Formula	Method	Remark	Unrelaxed work of separation [J/m²]
AgPt/ZrO2 stack, with 2 O/nm² at the interface	ML-r2SCAN meta-GGA	a learned potential made the glass	1.95
Mg3Nb on amorphous SiO2	ML-r2SCAN meta-GGA	a learned potential made the glass	1.14
crystalline Ti3AlN4/ZrO2 stack	ML-r2SCAN meta-GGA	a learned potential made the glass	2.24
AuTi/SiO2 stack	ML-r2SCAN meta-GGA	a learned potential made the glass	1.14
Ta3Au/HfO2 stack	ML-r2SCAN meta-GGA	a learned potential made the glass	2.59
BiHf/HfO2 stack	ML-r2SCAN meta-GGA	a learned potential made the glass	1.54
IrTc/ZrO2 stack	ML-r2SCAN meta-GGA	a learned potential made the glass	2.54
BaTa/HfO2 stack	ML-r2SCAN meta-GGA	a learned potential made the glass	2.33